At the ML-r²SCAN level, Na<sub>4</sub>AgF<sub>5</sub> (sodium silver fluoride) in R-3m shows a hole effective mass m<sub>p</sub>* of 8.1 m_e.
According to ML-r²SCAN, Sb<sub>32</sub>O<sub>47</sub>Te in P1 has a hole effective mass m<sub>p</sub>* of 8.9 m_e.
According to ML-r2SCAN+rVV10, amorphous Ta<sub>0.67</sub>La<sub>0.27</sub>Zr<sub>0.06</sub>O<sub>x</sub> (remark: a learned potential made the glass) has a per-atom formation energy of -3.30 eV per atom.
According to ML-r²SCAN, Cs4SrInHg3F15 in Pc has an electron effective mass of 0.64 m_e.
According to an ML model of the study of adsorption in HSE06+D4 (starting from r2SCAN's structures), a (0001) slab of Ti<sub>2</sub>In<sub>2</sub>N (titanium indium nitride) in P6<sub>3</sub>/mmc has an energy of adsorption of CO from the D4-corrected HSE06 hybrid functional of -0.21 eV.
At the ML-r²SCAN level, amorphous Sn<sub>0.43</sub>In<sub>0.37</sub>Zn<sub>0.1</sub>Ga<sub>0.1</sub>O<sub>x</sub> (remark: a learned potential made the glass) shows a total dielectric constant (electronic + ionic) of 15.1.
At the ML-r2SCAN+rVV10 with HSE06 band edges level, cubic MgAg(110) on top of tetragonal Ca<sub>2</sub>ZnN<sub>2</sub>(001) (remark: this method failed a lab check) shows a barrier height Φ<sub>Bn</sub> of 0.73 eV.
At the ML-r²SCAN level, C<sub>9</sub>H<sub>14</sub>N<sub>4</sub>O in C2/c (remark: without LO-TO splitting) shows a highest phonon wavenumber at q = 0 (without LO–TO splitting) of 3237 cm^-1.
According to ML-r²SCAN, the Ac-Ni compound AcNi in Cmcm has a predicted bandgap of 0.00 eV.
At the ML-r2SCAN with HSE06's shift level, amorphous Si-Sc-Ca-O-N (cation ratio Si:Sc:Ca = 47:45:8, N/(N+O) = 0.43) (remark: a learned potential made the glass; this method failed a lab check) shows a predicted Tauc gap of 4.23 eV.
According to ML-HSE06 with spin–orbit coupling, the interface of InAsSb (Sb fraction 0.25) with AlGaSb (Al fraction 0.5625), pseudomorphic on InAs(110) (remark: this method failed a lab check) has a band offset CBM(Al<sub>0.5625</sub>Ga<sub>0.4375</sub>Sb) − CBM(InAs<sub>0.75</sub>Sb<sub>0.25</sub>) of 1.18 eV.
At the ML-r2SCAN+rVV10 with HSE06 band edges level, the interface between CuPd(110) and lithium metasilicate-type Li<sub>2</sub>SiO<sub>3</sub>(100) shows a barrier height Φ<sub>Bn</sub> of 3.69 eV.
At the ML-r²SCAN level, C<sub>12</sub>H<sub>12</sub>Cl<sub>4</sub>N<sub>2</sub>O<sub>2</sub>Pu in P-1 shows an ion-clamped dielectric constant (r²SCAN) of 3.18.
At the ML-r²SCAN level, Hf<sub>3</sub>Ga<sub>3</sub>B (hafnium gallium boride) in Fd-3m shows a shear modulus of 85 GPa.
At the ML-r2SCAN with HSE06 band edges level, Hf<sub>i</sub> in Hf<sub>3</sub>TiO<sub>8</sub> (hafnium titanium oxide) in I-42m (in the growth that favours it most) (remark: further charges may be stable) shows a formation energy (E<sub>F</sub> = E<sub>g</sub>/2) of 0.19 eV.
According to ML-r²SCAN, a dilute solid solution of zinc in A15 Nb has a ΔH<sub>sol</sub> (elemental solute reference) of -0.22 eV.